Output of a DFT surrogate for known or invented materials (not first-principles results):

Calculations on Te vacancy in Rb2SrSnTe4 (space group I-42m) (in the growth that favours it most) with ML-r²SCAN with HSE06 band edges (remark: further charges may be stable) yield a formation energy with Fermi level in mid gap of 1.14 eV.
Calculations on AgZn2SbTe4 (space group Cm, no. 8) with ML-HSE06 with spin-orbit coupling where it matters, over all directions yield an electron effective mass of 0.28 m_e.
With ML-r²SCAN, we obtain for Co2In2Si3 (space group P63/mmc, no. 194) a formation energy of -0.11 eV/atom.
With ML-r²SCAN+rVV10, we obtain for ZnAl2Se4(100) on Ge(100) (remark: this method failed a lab check) a work of separation of 0.87 J/m².
Calculations on W2B(001) on CdZnTe2(001) [zincblende (100)] with ML-r²SCAN+rVV10 (remark: this method failed a lab check) yield a work of separation of 2.09 J/m².
With ML-r²SCAN+rVV10, we obtain for the (100) surface of Ra2EuSbO6 (space group Fm-3m, no. 225) a surface energy of 1.24 J/m2.
Calculations on the (100) surface of Fe4As5 (space group P4/mmm, no. 123) with ML-r²SCAN yield a work function of 4.80 eV.
Calculations on Mo as a dilute alloying solute in P (space group R-3m, no. 166) with ML-r²SCAN+rVV10 yield a heat of solution from its element of 0.77 eV.
With ML-r²SCAN, we obtain for the (10-12) surface of Zr5PdSb3 (space group P63/mcm, no. 193) a work function of 3.71 eV.
Calculations on the (20-1) surface of CuGe2 (space group C2/m, no. 12) with ML-RPBE yield a work function of 4.37 eV.
Calculations on the (112) surface of Tm2(N2O4)3·6H2O (space group P-1) (from the bulk band edges) with ML-r²SCAN+rVV10 (remark: 4f levels left out) yield an ionization potential of 7.44 eV.
With ML-r²SCAN+rVV10, we obtain for amorphous 57.5Al2O3-42.5BaO (mol%) (remark: a learned potential made the glass) a formation energy of -3.26 eV/atom.
With ML-HSE06, we obtain for Mg2Sc3TiS8 (space group R-3m, no. 166) a predicted band gap of 1.82 eV.
Calculations on ordered Al1.5In0.5Cd2Se5 (space group I-4, no. 82) with ML-TASK yield a predicted band gap of 2.83 eV.
With ML-r²SCAN with HSE06 band edges, we obtain for a H interstitial in Ti7S8O14 (space group Pbca, no. 61) (in the growth that favours it most) (remark: further charges may be stable) a formation energy with Fermi level in mid gap of 0.69 eV.
Calculations on amorphous 48MgO-27HfO2-16SnO2-9SiO2 (mol%) with ML-r²SCAN (remark: a learned potential made the glass) yield a static dielectric constant of 13.2.
Calculations on NaSr3IrCl6 (space group P21/c) with ML-r²SCAN yield a static dielectric constant of 7.5.
Calculations on the (10-11) surface of Cs6CaCl8 (space group R-3, no. 148) with ML-r²SCAN+rVV10 yield a surface energy of 0.26 J/m2.
Calculations on amorphous Zn52Ge31Si11Mg6 oxide with ML-r²SCAN (remark: a learned potential made the glass) yield a static dielectric constant of 10.0.
Calculations on amorphous 44.3SiO2-19.8B2O3-35.9ZnO (mol%) with ML-r²SCAN+rVV10 (remark: a learned potential made the glass) yield a density of 2.93 g/cm³.
Calculations on Gd4NiHf2O12 (space group P-1, no. 2) with ML-r²SCAN yield a predicted band gap of 1.26 eV.
Calculations on the (10-17) surface of Ni2Pd3Zn (space group R-3m, no. 166) with ML-r²SCAN yield a work function of 4.64 eV.
Calculations on the (10-1) surface of Sr2NiSn (space group P21/m, no. 11) with ML-r²SCAN+rVV10 yield a work function of 2.43 eV.
Calculations on Co(0001)/layered boron nitride-structured BN(0001) with ML-r²SCAN+rVV10 (remark: this method failed a lab check) yield a work of separation of 0.46 J/m².
Calculations on a vacant O site in SrGeTeO6 (space group P312, no. 149) (in the growth that favours it most) with ML-r²SCAN with HSE06 band edges (remark: further charges may be stable) yield a formation energy with Fermi level in mid gap of 1.73 eV.
Calculations on bilayer NbOsTe4 with ML-r²SCAN+rVV10 (remark: this method failed a lab check) yield a work of separation of 0.374 J/m².
Calculations on the (001) surface of YTiGa (space group P4/nmm, no. 129) with ML-RPBE yield an adsorption energy of N by RPBE of -1.14 eV.
With ML-r²SCAN+rVV10, we obtain for Bi4SnSe8 (space group P-421m) a formation energy of -0.38 eV/atom.
Calculations on amorphous Sb19As33Te48 with ML-r²SCAN+rVV10 (remark: a learned potential made the glass) yield a formation energy of 0.08 eV/atom.
Calculations on ThGe(100) on ZnGeO3(0001) with ML-r²SCAN+rVV10 (remark: this method failed a lab check) yield a work of separation of 1.35 J/m².
With ML-r²SCAN+rVV10 with HSE06 band edges, we obtain for P4/mmm TiAl(101) on P3121 ScAsO4(10-10) (remark: this method failed a lab check) an electron barrier of 0.92 eV.
Calculations on the (123) surface of GeRu3O8 (space group Immm) with ML-r²SCAN yield a work function of 5.78 eV.